ML-r2SCAN meta-GGA predicts that an isolated Ca impurity in cubic Zr (space group Im-3m) has a solution energy E_sol (elemental solute reference) of 1.08 eV.